Crystal; Symmetry; Method; ε_2 at 0.75 eV excluding the intraband (Drude) term
Sr2Ag3Be; Pmma; ML-r2SCAN; 36.3
CaCuSn; P63/mmc; ML-r2SCAN; 7.4
Ca2In4AgIr2Pt3; Cmmm; ML-r2SCAN; 48.2
ZrTi2Se6; C2/m; ML-r²SCAN+rVV10; 4.34